# A fitted model's guesses for known or invented materials (not simulated directly)

Ta6Ti4NbRh4 intermetallic (P-62m) / ML-r2SCAN / bulk modulus 202 GPa